Values estimated by a neural network for materials that may not exist (not simulated directly).

[ML-HSE06 hybrid DFT] monoclinic BiHoNa₆Ni₂O₈ (C2/m, #12): electronic permittivity = 3.74
[ML-r2SCAN meta-GGA] orthorhombic Be₃H₁₇K₅Zn₃ (Pmm2, #25): electronic permittivity = 2.80
[ML-HSE06 hybrid DFT] tetragonal Cu₂MgO₄ (I4₁/amd, #141): electronic permittivity = 4.86
[ML-HSE06 hybrid DFT] SrZr2Pt3O11 (Cmcm): electronic permittivity = 5.49
[ML-HSE06 hybrid DFT] Ba(HSO3)2 (P-1): electronic permittivity = 2.51
[ML-HSE06 hybrid DFT] orthorhombic ClLuO₃Se (Pnma, #62): electronic permittivity = 3.08
[ML-r2SCAN meta-GGA] Ba4ZrO6 (R-3c): electronic permittivity by r2SCAN = 4.09
[ML-HSE06, on the structure from r2SCAN] NiTa2O6 (P321): electronic permittivity = 5.01
[ML-r2SCAN meta-GGA] orthorhombic BeGaO₄V (Pnma, #62): electronic permittivity = 4.73
[ML-HSE06 hybrid DFT] tetragonal O₈PVY₂ (I-4m2, #119): electronic permittivity = 3.37
[ML-HSE06 hybrid DFT] orthorhombic Ba₂GeO₄ (Pna2₁, #33): electronic permittivity = 3.31
[ML-r2SCAN+U and HSE06] monoclinic As₂CaMn₃MoO₁₁ (Pm, #6): electronic permittivity = 3.75
[ML-HSE06 hybrid DFT] hexagonal Ga₄K₃MnS₁₃Y₃ (P6₃, #173): electronic permittivity = 4.76
[ML-HSE06 hybrid DFT] monoclinic F₆K₂MnRb (P2₁/c, #14): electronic permittivity = 2.01
[ML-r2SCANh] orthorhombic CdGe₂ (Pna2₁, #33): electronic permittivity = 15.9
[ML-r2SCAN meta-GGA] tetragonal O₆Ti₂Zr (P4₂/mnm, #136): electronic permittivity by r2SCAN = 6.04